At the ML-RPBE level, a (331)-oriented GaP surface (F-43m, no. 216) shows a RPBE-calculated adsorption energy E_ads for OH of 0.11 eV.
At the ML-r²SCAN level, a (010)-oriented ordered HgSb0.5As0.5 surface (Pca21, no. 29) shows a ΔE_C* (r2SCAN) of 4.65 eV.
At the ML model of the study of adsorption in HSE06+D4 (starting from r2SCAN+rVV10's structures) level, the (10-17) surface of KBaY(BO3)2 (R3m) shows an E_ads(S) from HSE06+D4 of 0.08 eV.
According to ML-r²SCAN, a (100)-oriented BaNiZn2 surface (Cmcm, no. 63) has a H2O adsorption energy (r2SCAN) of -0.74 eV.
At the ML-RPBE level, a (20-23)-oriented Ti2Mn12Pd7Pt9 surface (P-6m2, no. 187) shows a RPBE adsorption energy of H of -0.45 eV.
At the ML-RPBE level, a (10-10)-oriented α-PtO2 surface (P63mc, no. 186) shows a RPBE adsorption energy of H of -1.24 eV.
At the ML model of the study of adsorption in HSE06+D4 (starting from r2SCAN's structures) level, a (110)-oriented AlSi3 surface (I-42d, no. 122) shows an E_ads(Cl) from HSE06+D4 of -1.46 eV.
According to ML-r²SCAN, the (0001) surface of MoIr3Te8 (P-3m1) has a NH3 adsorption energy (r2SCAN) of -0.58 eV.
According to ML-r²SCAN, a (110)-oriented Ga2SnTe surface (I-42d, no. 122) has a H2O adsorption energy (r2SCAN) of -0.55 eV.
According to an ML model of the study of adsorption in HSE06+D4 (starting from r2SCAN's structures), a (0001)-oriented Mn5V6Cr4 surface (P-3m1, no. 164) has an E_ads(N) from HSE06+D4 of -2.29 eV.
At the ML model of the study of adsorption in HSE06 (starting from r2SCAN's structures) level, a (114)-oriented HfTi12Sn3 surface (P4/mmm, no. 123) shows an energy of hydrogen adsorption with the Heyd–Scuseria–Ernzerhof (HSE06) functional of -1.40 eV.
According to ML-r²SCAN, the (12-32) surface of Ba9Tb2In2AgIr6 (R-3m) has a ΔE_H* (r2SCAN) of -0.80 eV.